Surrogate-model predictions

estimated r²SCAN+rVV10 gives Pm-3m MgPd(100) on Fm-3m Rb2Se(110) (remark: this method failed a lab check: work of separation) a work of separation of 1 J/m².
estimated r²SCAN+rVV10 gives monoclinic Ta2Se3(10-1) deposited on cubic SmRh(110) a work of separation of 1.6 J/m².
estimated r²SCAN+rVV10 predicts that Fe(110)/orthorhombic perovskite-type YAlO3(001) (remark: this method failed a lab check: a work of adhesion's change between two substrates) has a work of separation of 1.78 J/m².
estimated r²SCAN+rVV10 gives Pm-3m MgAu(100) on Pa-3 MgTe2(100) (remark: this method failed a lab check: work of separation) a work of separation of 1.74 J/m².